ML-DFT (r2SCAN) predicts that orthorhombic BaV2GeO8 (Pnma) has an E_form of -2.60 eV atom⁻¹. ML-hybrid DFT (HSE06) predicts that RbScTeSe (P21/m) has a predicted energy band gap of 1.60 eV.